Values estimated by a neural network for known or invented materials (not simulated directly):

| Formula | Space group | System | Functional | Remark | Result |
|---|---|---|---|---|---|
| tetragonal Fe3Rh(112) surface | P4/mmm, No. 123 | - | ML-r2SCAN | - | γ_surf 2.56 J/m2 |
| Tl impurity in Ru at T = 850 K | - | - | ML-r2SCAN | - | Gibbs free energy of grain boundary segregation -0.94 eV |
| Ta2Co on Si(110), with segregated Sr | - | - | ML-r²SCAN with HSE06 band edges | this method failed a lab check | electron Schottky barrier 0.39 eV |
| LuHfSbO6 | P312 | (2-1-12) surface | ML-r2SCAN | - | γ_surf 1.37 J/m2 |
| monoclinic copper hydrogen selenite | P21/c, No. 14 | - | ML-r2SCAN | - | modulus of elasticity in shear 16.6 GPa |
| ZrC(100)/HfSe2 monolayer contact | - | - | ML-r²SCAN+rVV10 | - | Wad (unrelaxed) 0.69 J/m2 |
| trigonal Ag2Ca3Zn2P4 | P-3m1, No. 164 | - | ML-r²SCAN+rVV10 | - | predicted energy band gap 0.11 eV |
| W/ZnO(0001) metal-semiconductor junction | - | - | ML-r²SCAN with HSE06 band edges | this method failed a lab check | electron Schottky barrier -0.57 eV |
| amorphous Si88Ir7Sr5 oxide | - | - | ML-r²SCAN+rVV10 | a learned potential made the glass | E 67 GPa |
| orthorhombic Li7Yb2CuN4(110) surface | Imm2, No. 44 | - | ML-r2SCAN | - | γ_surf 0.69 J/m2 |
| BaYMnN4 | P21/m | - | ML-HSE06 | - | predicted energy band gap 2.12 eV |
| orthorhombic Sr2GaGe | Amm2, No. 38 | - | ML-r²SCAN, quasi-harmonic to first order | - | average linear CTE at room temperature (r2SCAN) 15.6 10⁻⁶/K |
| trigonal Nb3TeBr4Bi3 | P3m1, No. 156 | - | ML-r²SCAN+rVV10 | - | hole eff. mass 2.67 m₀ |
| WZn3 | Pm-3m | (111) surface | ML-RPBE | - | RPBE adsorption energy of OH -0.69 eV |
| orthorhombic Zn6TeSe4 | Cmcm, No. 63 | - | ML-r²SCAN+rVV10 | - | predicted energy band gap 0.53 eV |
| tetragonal NdZnSbO(102) surface | P4/nmm, No. 129 | - | ML-r²SCAN+rVV10 | 4f levels left out | ionization potential 3.61 eV |
| Sr2GaZn | P21/m | - | ML-r2SCAN | - | formation enthalpy -0.34 eV per atom |
| tetragonal Co2Ge3S8(100) surface | P-4, No. 81 | - | ML-r2SCAN | - | ionization potential 5.92 eV |
| Fm-3m Ag(110) on Fm-3m Na2Te(111) | - | - | ML-r²SCAN+rVV10 with HSE06 band edges | this method failed a lab check | electron Schottky barrier 0.73 eV |
| orthorhombic strontium zincate | Pna21, No. 33 | point defect Cl_O | ML-HSE06 | further charges may be stable | (+/0) donor level above the valence band 3.56 eV |
| orthorhombic yttrium monoaluminate(121) surface | Pnma, No. 62 | - | ML-r²SCAN+U | - | ionization potential 6.80 eV |
| triclinic Ca2Co3O8 | P-1, No. 2 | - | ML-r²SCAN+U | - | formation enthalpy -1.74 eV per atom |
| junction between Al0.5625In0.4375As and Zn0.875Mg0.125Se0.625Te0.375 grown on GaAs(001) | - | - | ML-HSE06+SOC | this method failed a lab check | valence-band edge of the first layer above that of the second layer 0.21 eV |
| monoclinic antimony(III) phosphate | P21/m, No. 11 | - | ML-r²SCAN+rVV10 | without LO-TO splitting | ω_max(Γ) 1158 1/cm |